Machine-learning estimates for possibly hypothetical materials:

P4mm BaTiO3(110)/Pm-3n V3Ge(100) was studied in ML-r²SCAN+rVV10 (remark: this method failed a lab check), where its ideal work of separation equals 2.20 J/m^2.
Within ML-HSE, the point defect Al_N in AlN [P-31m, no. 162] (remark: further charges may be stable) is found to have a (+/0) CTL above the VBM of 3.57 eV.
Rb3ScBiSb3O9 [P-1] was studied in ML-r²SCAN+rVV10 (remark: without LO-TO splitting), where its highest optical phonon frequency at Γ equals 754 cm-1.
Within ML-r²SCAN, Lu4ScSi2Se3 [Amm2, no. 38] is found to have an average linear thermal expansion coefficient at 300 K of 10.7 ppm/K.
ScPd2Au [Pmmn, no. 59] was studied in ML-r²SCAN+rVV10, where its predicted band gap equals 0.00 eV.
Within ML-r²SCAN+rVV10, the As(0001)–ML h-BN interface is found to have a rigid work of separation of 0.24 J/m^2.
the NiAl(110)–ML SnSe2 interface was studied in ML-r²SCAN+rVV10, where its rigid work of separation equals 4.49 J/m^2.
Within ML-r²SCAN+rVV10, Na2CdTe2 [Ibam, no. 72] is found to have a shear modulus of elasticity of 8.5 GPa.
Within ML-r²SCAN, Sr4Ag3Cd [Pmm2] is found to have a shear modulus of elasticity of 12.8 GPa.
the Ca6P3O (130) surface [Cmc2_1, no. 36] was studied in ML-RPBE, where its RPBE-calculated hydrogen adsorption energy ΔE_H* equals -0.84 eV.
The point defect Zr_Na in TlNaTe [Pnma, no. 62] (Δμ at the growth limit of lowest defect ΔHf) was studied in ML-r²SCAN+rVV10 with HSE06 band edges (remark: further charges may be stable), where its formation energy with the Fermi level at midgap equals 1.47 eV.
SrAs2Al9 [P6/mmm, no. 191] was studied in ML-r²SCAN, where its E_form equals -0.15 eV atom⁻¹.
Zr6BMoN11 [P-1, no. 2] was studied in ML-evGW0, where its predicted band gap equals 2.20 eV.
CoPtAsO6 [P312, no. 149] was studied in ML-r²SCAN+U, where its bulk modulus K equals 212 GPa.
Ca3PuIr2Pt9 [P-3] was studied in ML-r²SCAN, quasi-harmonic to first order, where its direction-averaged linear expansion coefficient αL(300 K) computed with the r2SCAN functional equals 9.7 ppm/K.
Within ML-r²SCAN+rVV10 with HSE06 band edges, a Pm-3n Nb3Te(111) contact on Pm-3m RbAu(110) (remark: this method failed a lab check) is found to have an n-SBH of -0.17 eV.
non-crystalline Si48N13H39 (2.170 g/cc) was studied in ML-r²SCAN+rVV10 (remark: a learned potential made the glass), where its formation energy per atom (E_form) equals -0.09 eV atom⁻¹.
Within ML-r²SCAN+rVV10, the CaPt2As (111) surface [Pnma, no. 62] is found to have a WF of 4.07 eV.
Within ML-r²SCAN, NiPdTe3 [Pm] is found to have a predicted band gap of 0.00 eV.
Within ML-r²SCAN+U, ZnVMoO4 [C2/c, no. 15] is found to have an electron effective mass m* of 4.0 m₀.
CsRb3Li4Th4S12 [Cmcm, no. 63] was studied in ML-r²SCAN+rVV10, where its hole effective mass mh* equals 2.32 m₀.
BaPbY2Te4 [P2/m] was studied in ML-r²SCAN+rVV10, where its shear modulus of elasticity equals 23.6 GPa.
Within ML-r²SCAN, a crystalline Ta3ZrC4 gate on HfO2 (remark: a learned potential made the glass; this method failed a lab check) is found to have a gate electrode EWF of 3.89 eV.
Within ML-r²SCAN, non-crystalline 82.4SiO2-11.8Y2O3-5.9Sc2O3 (mol%) (remark: a learned potential made the glass) is found to have a predicted Eg (with band tails) of 4.63 eV.
Rb2AuF6 [Pna2_1, no. 33] was studied in ML-r²SCAN and HSE06, where its ε_inf equals 2.33.
Within ML-r²SCAN+D3, non-crystalline Sn17Sb15Te68 (remark: a learned potential made the glass) is found to have a formation energy per atom (ΔEf) of -0.04 eV atom⁻¹.
Within ML-r²SCAN+rVV10, P4/mmm MnAl(001)/C2/m As2Te3(001) (remark: this method failed a lab check) is found to have an ideal work of separation of 2.25 J/m^2.
Within ML-HSEsol, KBe16Zn15Te31Br [Cm, no. 8] is found to have a predicted band gap of 2.46 eV.
Within ML-r²SCAN+rVV10, VTeP2S7 [C2, no. 5] is found to have a bulk modulus K of 22.3 GPa.
Within ML-r²SCAN+rVV10, the Be2HfS4 (100) surface [I4/mmm, no. 139] is found to have a γ_surf of 0.47 J/m^2.
Within ML-HSE, the Ga2CrWO6 (100) surface [C2/c, no. 15] (from the bulk band edges) is found to have an IP of 6.05 eV.
Within ML-r²SCAN+rVV10, Sc2TeI4 [Im-3m] is found to have an E_form of -1.39 eV atom⁻¹.